ML-r2SCAN, quasi-harmonic to first order gives tetragonal Ga1 Nb3 Os4 V1 (#115) a mean linear thermal expansion coefficient at 300 K from r2SCAN of 6.3 ×10⁻⁶ K⁻¹. ML-r2SCAN+rVV10 predicts that tetragonal CaCrO4 (101) deposited on hexagonal InN (11-20), coincidence cell 4 (remark: this method failed a lab check) has an ideal work of separation (W_sep) of 0.81 J/m^2. ML-r2SCAN+rVV10 gives rhombohedral Mn1 Nb1 Te1 (#166) a rigidity modulus of 31.9 GPa. ML-r2SCAN meta-GGA gives a-SiO2/a-HfO2 (oxide layer: 75% Ra + 25% Ca) (remark: a learned potential made the glass; this method failed a lab check; the HfO2 is largely crystalline) a threshold voltage shift of -1.119 V.